These calculated values have been blurred a little, so none is exact

hexagonal lanthana, substitutional Zr on the La site next to substitutional Al on the La site by approximate HSE06 -> binding energy E_b (energy cost of separating the pair) for Al_La (q = 0) + Zr_La (q = +1) -> (Al_La–Zr_La) (q = +1) 0.04 eV
HZO (HfZrO4) in Pc, substitutional N on the O site next to substitutional Ga on the Hf site, long-range-ordered alloy by approximate HSE06 (remark: Ga_Hf–N_O(+4) has rearranged away from the named sites; the host may rearrange around N_O(+5); N_O(+5) may not be converged) -> binding energy E_b (energy cost of separating the pair) for Ga_Hf (q = -1) + N_O (q = +5) -> (Ga_Hf–N_O) (q = +4) 2.42 eV
tetragonal STO, substitutional Nb on the Ti site next to substitutional Mg on the Ti site by approximate HSE06 (remark: sensitive to the host's soft mode; the perfect host can distort, which the reference lacks; the host may rearrange around Mg_Ti(0)) -> binding energy E_b (energy cost of separating the pair) for neutral pair from neutral constituents 2.32 eV
sapphire (aluminum oxide), vacancy on the Al sublattice next to substitutional Ga on the Al site by approximate HSE06 (remark: Ga_Al–v_Al can rearrange into a lower defect; v_Al can rearrange into a lower defect) -> binding energy E_b (energy cost of separating the pair) for neutral pair from neutral constituents -0.08 eV
silicon (Si), substitutional Te impurity next to a substitutional N impurity by approximate HSE06 -> binding energy E_b (energy cost of separating the pair) for N_Si (q = 0) + Te_Si (q = +1) -> (N_Si–Te_Si) (q = +1) 1.98 eV
α-quartz silicon dioxide, Na at an interstitial site next to substitutional B on the Si site by approximate HSE06 -> binding energy E_b (energy cost of separating the pair) for B_Si (q = 0) + Na_i (q = +1) -> (B_Si–Na_i) (q = +1) 0.47 eV
2H-molybdenum disulphide in P6_3/mmc, substitutional P on the S site next to substitutional C on the S site by approximate HSE06 (remark: C_S–P_S(-2) has its parts in two layers) -> binding energy E_b (energy cost of separating the pair) for C_S (q = -1) + P_S (q = -1) -> (C_S–P_S) (q = -2) 0.38 eV
zinc-blende ZnS in F-43m, Al on Zn's site next to Al on Zn's site by approximate HSE06 -> binding energy E_b (energy cost of separating the pair) for Al_Zn (q = +1) + Al_Zn (q = +1) + 2 e⁻ -> (Al_Zn–Al_Zn) (q = 0) 0.49 eV
germanium (Ge), O at an interstitial site next to a substitutional Si impurity by approximate HSE06 -> binding energy E_b (energy cost of separating the pair) for Si_Ge (q = 0) + O_i (q = 0) -> (Si_Ge–O_i) (q = 0) 0.76 eV
m-hafnia, vacancy on the Hf sublattice next to substitutional W on the Hf site by approximate HSE06 (remark: W_Hf–v_Hf(+2) can rearrange into a lower defect; the host may rearrange around W_Hf–v_Hf(+2); a lower state of W_Hf–v_Hf(+2) may be missing; W_Hf–v_Hf can rearrange into a lower defect; the host may rearrange around v_Hf(0)) -> binding energy E_b (energy cost of separating the pair) for W_Hf (q = +2) + V_Hf (q = 0) -> (W_Hf–V_Hf) (q = +2) -0.5 eV
β-Ga2O3 in C2/m, In on Ga's site next to Zn on Ga's site by approximate HSE06 -> binding energy E_b (energy cost of separating the pair) for E_F at midgap 0.24 eV
gallium(III) phosphide (GaP), substitutional Cd on the Ga site next to substitutional Cd on the Ga site by approximate HSE06 -> binding energy E_b (energy cost of separating the pair) for Cd_Ga (q = -1) + Cd_Ga (q = -1) -> (Cd_Ga–Cd_Ga) (q = -2) -0.44 eV
cubic Sc2O3 in Ia-3, N on O's site next to a vacancy of O by approximate HSE06 -> binding energy E_b (energy cost of separating the pair) for N_O (q = -1) + V_O (q = +2) -> (N_O–V_O) (q = +1) 0.88 eV
aluminum nitride (AlN), substitutional Hf on the Al site next to substitutional Be on the Al site by approximate HSE06 -> binding energy E_b (energy cost of separating the pair) for Be_Al (q = -1) + Hf_Al (q = +1) -> (Be_Al–Hf_Al) (q = 0) 0.71 eV
gallium(III) nitride (GaN), substitutional O on the N site next to substitutional As on the N site by approximate HSE06 -> binding energy E_b (energy cost of separating the pair) for E_F at midgap -0.44 eV
4H-silicon carbide in P6_3mc, H at an interstitial site next to C on the Si site by approximate HSE06 -> binding energy E_b (energy cost of separating the pair) for C_Si (q = 0) + H_i (q = 0) -> (C_Si–H_i) (q = 0) 2.29 eV